Within ML-r2SCAN+rVV10, from the Fermi surface, HfZr$_{2}$Nb$_{3}$S$_{12}$ [P2/m, monoclinic] is found to have a ⟨ω$_{p}$⟩ of 2.2 eV.

Within ML-r2SCAN meta-GGA, Al16Co8Ni3RuRh4 [R3m] is found to have a plasma energy ħω_p of 3.7 eV.

MgCu$_{6}$Al$_{6}$ [Immm, orthorhombic] was studied in ML-r2SCAN meta-GGA, where its plasma energy ħω_p equals 5.4 eV.

ScHfSi2 [Amm2] was studied in ML-r2SCAN meta-GGA, where its plasma energy ħω_p equals 3.7 eV.

Y$_{2}$NiZn$_{6}$ [Fm$\bar{3}$m, cubic] was studied in ML-r2SCAN meta-GGA, where its plasma energy ħω_p equals 4.6 eV.

Within ML-r2SCAN meta-GGA, Ta$_{3}$Ti$_{8}$NbC$_{8}$ [P$\bar{4}$m2, tetragonal] is found to have a plasma energy ħω_p of 3.1 eV.

Mg4ZrScAl3Rh6 [Cmcm] was studied in ML-r2SCAN meta-GGA, where its plasma energy ħω_p equals 3.3 eV.

Co$_{3}$CuSi$_{4}$ [R3, rhombohedral] was studied in ML-r2SCAN meta-GGA, where its plasma energy ħω_p equals 1.9 eV.

La$_{2}$Zr$_{4}$Mn$_{6}$Rh$_{3}$ [P2, monoclinic] was studied in ML-r2SCAN meta-GGA, where its plasma energy ħω_p equals 1.7 eV.

Within ML-r2SCAN meta-GGA, Y$_{2}$RhAgIn [C2/c, monoclinic] is found to have a plasma energy ħω_p of 3.2 eV.

Ti$_{4}$SnC$_{2}$ [R$\bar{3}$m, rhombohedral] was studied in ML-r2SCAN meta-GGA, where its plasma energy ħω_p equals 3.7 eV.

Within ML-r2SCAN meta-GGA, Hf3Ti5Ga3Cu5Pd [R3] is found to have a plasma energy ħω_p of 1.5 eV.

Sr$_{2}$Pd$_{4}$InSi$_{3}$ [P$\bar{4}$m2, tetragonal] was studied in ML-r2SCAN meta-GGA, where its plasma energy ħω_p equals 4.8 eV.

Nb$_{2}$Pd$_{3}$Al$_{5}$ [Ibam, orthorhombic] was studied in ML-r2SCAN meta-GGA, where its plasma energy ħω_p equals 2.9 eV.

Y3Nb3Rh9Si2 [P-62m] was studied in ML-r2SCAN meta-GGA, where its plasma energy ħω_p equals 2.8 eV.

Within ML-r2SCAN meta-GGA, Tl$_{2}$V$_{12}$RuRh [R3, rhombohedral] is found to have a plasma energy ħω_p of 2.2 eV.